Estimates, from a fitted model

# ML-estimated formation enthalpy [eV/atom]; ML-estimated bulk modulus [GPa]; ML-estimated average atomic volume [Å³]; ML-estimated thermal conductivity [W/(m K)]; ML-estimated fusion temperature [K]
NaTm2BrI6: -1.6 13.8 39 0.489 897
Cu1.78S0.01Se0.99: -0.19 79 16.8 1.96 1248
SrBr2(H2O)2: -1.5 25.7 15.2 1.21 641
Cs3Li(MoO4)2: -2.3 23.9 20 1.28 1106
LuNi: -0.44 92 18.7 36.0 1466
Si2Pd: -0.33 139 15.4 29.5 1178
Cs3AlN2 (Ia-3): -0.43 25.7 27 1.07 830
CsTlO2: -1.1 74 18.9 1.71 1235
K3SiCl3O14: -0.9 24.1 14.7 1.40 571
Ga3Mn5: -0.19 112 13.8 9.2 1279
Rb4ZnBr6: -1.8 12.8 36 0.59 794
SrMn3Si: -0.27 67 18.7 3.03 1427
VAsO: -1.5 141 13.0 4.36 1594
Rb2Na3H3Cl8: -1.6 16.0 24 0.90 526
Ag3SbS4: -0.17 41.0 24 0.487 909
Cs7Al2Pt3Br7Cl12: -1.6 13.0 32 0.442 753